# Neural-network predictions for materials that may not exist

ML-HSE06 run on Sn2K3GeBr9 (space group Pn-3) finished: predicted direct band gap = 2.08 eV
ML-r²SCAN run on U2CuGa8 (space group P4/mmm) finished: formation energy with SOC = -0.33 eV atom⁻¹
ML-r²SCAN run on Ga4Ta3SrGe4 (space group P4/nmm) finished: percentage of solar radiation absorbed by an opaque slab = 47.2 %
ML-r²SCAN run on ZrOs3O8 (space group I-42m) finished: 33 component of the elastic stiffness tensor in Voigt notation = 396 GPa
ML-r²SCAN run on AlPdO2 (space group R-3m) finished: 550 nm reflectance = 28.5 %
ML-r2SCAN+rVV10 run on La3CSe2 (space group C2/c) finished: energy of the lowest-lying plasmon = 1.4 eV
ML-r²SCAN run on AlGaTeO6 (space group Cc) finished: electronic polarizability = 10.4 Å³ per formula unit
ML-r²SCAN run on Cr3MnSr4O12 (space group Im-3m) finished: average volume per atom = 11.1 Å³/atom
ML-r²SCAN run on In7Fe5Zr (space group Cm) finished: 33 component of the elastic stiffness tensor in Voigt notation = 155 GPa
ML-r2SCAN+rVV10 run on SrGe2As2 (space group C2221) finished: effective mass of holes in the c direction = 0.177 m_0
ML-r2SCAN+rVV10 run on CuAu(001) [P4/mmm]/K2PtS2(011) [Immm] interface finished: dipole potential step across the interface = 2.83 eV
ML-r²SCAN run on Fe3Sb9AsPdAu (space group P-6m2) finished: transverse sound velocity = 2.16 km s⁻¹
ML-r²SCAN run on Pt6NiCoMn8 (space group Ama2) finished: ωp,max = 3.20 eV
ML-r2SCAN+U run on ScInMg15Ge7O32 (space group Cm) finished: average volume per atom = 10.4 Å³/atom
ML-r²SCAN run on LaGaLu (space group Pnma) finished: ωp,max = 2.18 eV
ML-r²SCAN run on Y3RhPd2As3 (space group P4/mmm) finished: 633 nm reflectance = 42.3 %